These calculated values have been blurred a little, so none is exact.

The short answer is that the approximate r2SCAN upper bound on the migration barrier (in all three dimensions) for diffusion of Ti-site Cr via Ti vacancies in hcp Ti (P6<sub>3</sub>/mmc) is 0.7 eV.
Our approximate r2SCAN estimate of the upper bound on the migration barrier (in all three dimensions) for diffusion of N-site P via N vacancies in AlN (q=+1) is about 5.2 eV.
[approximate r2SCAN] The upper bound on the migration barrier (in all three dimensions) for diffusion of Si-site As via Si vacancies in 4H-SiC (P6<sub>3</sub>mc, q=-2, unpaired electrons: 1) is 4.0 eV.
Entry for Ru<sub>i</sub> migration in corundum Al<sub>2</sub>O<sub>3</sub> (R-3c, q=+2) (remark: At the highest saddle the closed shell isn't the lowest electronic state): approximate r2SCAN upper bound on the migration barrier (in all three dimensions) = about 4.99 eV.
System: diffusion of Al-site Zr via Al vacancies in θ-Al<sub>2</sub>O<sub>3</sub> (C2/m, q=-2); functional: approximate r2SCAN; upper bound on the migration barrier (in all three dimensions): about 3.62 eV.
Using approximate r2SCAN, we find that the upper bound on the migration barrier (in all three dimensions) for F<sub>i</sub> migration in β-Ga<sub>2</sub>O<sub>3</sub> (C2/m, q=-1) is 1.91 eV.
For La<sub>i</sub> migration in monoclinic HfO<sub>2</sub> (P2<sub>1</sub>/c, q=+3) (remark: In r2SCAN a form with the displaced host atom further from the guest, or the host further rearranged, lies up to 0.1 eV below the lowest compact form), approximate r2SCAN gives the upper bound on the migration barrier (in all three dimensions) as about 2.38 eV.
Entry for Br<sub>i</sub> migration in polar orthorhombic HfO<sub>2</sub> (Pca2<sub>1</sub>, q=-1) (remark: In r2SCAN a form with the displaced host atom further from the guest, or the host further rearranged, lies up to 0.3 eV below the lowest compact form): approximate r2SCAN upper bound on the migration barrier (in all three dimensions) = 3.29 eV.
The upper bound on the migration barrier (in all three dimensions) obtained with approximate r2SCAN for Na migration by the interstitial mechanism in TiO2 (P42/mnm, rutile, charge +1) is 0.9 eV.
The table lists the approximate r2SCAN upper bound on the migration barrier (in all three dimensions) for Ge<sub>i</sub> migration in orthorhombic YF<sub>3</sub> (Pnma, q=0) as about 0.7 eV.
This section concerns P migration by the interstitial mechanism in Ga2O3 (C2/m, β-phase, charge +3), whose upper bound on the migration barrier (in all three dimensions) in approximate r2SCAN is about 2.97 eV.
Approximate r2SCAN upper bound on the migration barrier (in all three dimensions) for Br migration by the interstitial mechanism in SnO2 (P42/mnm, rutile, charge -1) (remark: In r2SCAN a form with the displaced host atom further from the guest, or the host further rearranged, lies up to 0.5 eV below the lowest compact form): about 0.45 eV.
The approximate r2SCAN result for the upper bound on the migration barrier (in all three dimensions) of Li migration by the interstitial mechanism in HfZrO4 (Pc, ordered ferroelectric, charge +1) is 2.9 eV.
Q: What is the approximate r2SCAN upper bound on the migration barrier (in all three dimensions) for diffusion of N-site O via N vacancies in GaN (q=+2) (remark: The guest and the vacancy have formal charges of one sign, so they may repel, and be kept together only by the definition)? A: 4.47 eV.
